Estimates, from a fitted model

# ML-estimated fundamental gap [eV]; ML-estimated mean atomic volume [Å³]; ML-estimated thermal conductivity [W m⁻¹ K⁻¹]; ML-estimated melting point T_m [K]; ML-estimated enthalpy of formation [eV/atom]
Ba1.724H2.447Cl0.3F0.7 is 3.33 19.37 1.85 1118 -1.53
Na4CeMo3Cl3O17 is 3.25 15.59 1.72 860 -1.77
ZnAg2GeS4 is 2.54 21.4 0.74 1175 -0.49
AlP(TeO4)2 is 4.66 13.11 1.98 1129 -2.03
Fe0.5Ga0.5O1.4H0.2 is 2.37 10.11 3.83 1530 -1.84
AlSbH9C3Cl3 is 4.27 14.74 1.52 356 -0.41
Rb3LaBr0.1Cl5.9 is 6.38 36.5 0.74 987 -2.41
Tl0.2Rb0.8F is 6.05 22.8 0.70 851 -2.60
Tl3SbO3 is 2.12 21.2 0.82 760 -0.96
K2Sn0.15Ge0.85As2 is 1.32 31.1 1.10 909 -0.47
Fe1.945Te0.1P0.0329O2.9 is 2.05 10.54 6.1 1622 -1.67
Na0.5GePb1.6975Ba0.0525S4 is 2.09 24.7 0.59 1026 -0.62
Ge0.2Te0.08Pb0.8Se0.92 is 0.39 28.4 0.56 1072 -0.44
Ce5As5Se9Cl12 is 2.26 27.3 0.82 871 -1.50
K3Dy4Sc3S6O24 is 5.35 14.40 1.72 1463 -2.68
LiK3TiS4 is 2.92 26.9 1.25 1077 -1.54